Surrogate-model predictions

ML-predicted r2SCAN+rVV10 predicts that Al(111) on SiO2(0001) (quartz structure) (remark: this method failed a lab check: a work of adhesion's change between two substrates) has a work of separation of 0.2 J m⁻².
ML-predicted r2SCAN+rVV10 predicts that a ZrSiS (001) (P4/nmm)/BeS (100) (F4̄3m) junction (remark: this method failed a lab check: work of separation) has a work of separation of 0.8 J m⁻².
ML-predicted r2SCAN+rVV10 predicts that a BiOF (001) (P4/nmm)/PbTiO₃ (210) (P4mm) junction has a work of separation of 1 J m⁻².
ML-predicted r2SCAN+rVV10 predicts that a Pd (111) (Fm3̄m)/MnTe (0001) (P6₃/mmc) junction (remark: this method failed a lab check: work of separation) has a work of separation of 2 J m⁻².
ML-predicted r2SCAN+rVV10 predicts that an Ir₃Ge₇ (100) (Im3̄m)/BiOF (001) (P4/nmm) junction (remark: this method failed a lab check: work of separation) has a work of separation of 0.5 J m⁻².
ML-predicted r2SCAN+rVV10 predicts that Fm-3m VH2(111) on P21/c Ba2TiO4(001) (remark: this method failed a lab check: work of separation) has a work of separation of 0.4 J m⁻².
ML-predicted r2SCAN+rVV10 gives a PdSb₂ (100) (Pa3̄)/TaN (100) (Fm3̄m) junction a work of separation of 1.3 J m⁻².
ML-predicted r2SCAN+rVV10 predicts that a SrTe (100) (Fm3̄m)/PbTe (110) (Fm3̄m) junction has a work of separation of 0.4 J m⁻².
ML-predicted r2SCAN+rVV10 predicts that Fm-3m Co(100) on Pnma GeS(100) (remark: this method failed a lab check: work of separation) has a work of separation of 1.9 J m⁻².
ML-predicted r2SCAN+rVV10 predicts that P21/c MoO2(100) on Pm-3m RbCaF3(110) (remark: this method failed a lab check: work of separation) has a work of separation of 1.6 J m⁻².
ML-predicted r2SCAN+rVV10 predicts that a BaPd (111) (Cmcm)/CuTe (001) (Pmmn) junction has a work of separation of 1 J m⁻².
ML-predicted r2SCAN+rVV10 gives a RuO₂ (101) (P4₂/mnm)/AuSn (0001) (P6₃/mmc) junction a work of separation of 1.4 J m⁻².
ML-predicted r2SCAN+rVV10 predicts that an Ag (111) (Fm3̄m)/Al₆Ge₅ (101̄1) (R3̄c) junction (remark: this method failed a lab check: work of separation) has a work of separation of 1.6 J m⁻².
ML-predicted r2SCAN+rVV10 predicts that a Zr₂InN (0001) (P6₃/mmc)/CsGeI₃ (112̄0) (R3m) junction (remark: this method failed a lab check: work of separation) has a work of separation of 1.8 J m⁻².
ML-predicted r2SCAN+rVV10 gives a PtCoO₂ (0001) (R3̄m)/GaN (101̄0) (P6₃mc) junction (remark: this method failed a lab check: work of separation) a work of separation of 3.6 J m⁻².
ML-predicted r2SCAN+rVV10 gives a Sr₃GeO (001) (Pnma)/YN (100) (Fm3̄m) junction a work of separation of 0.6 J m⁻².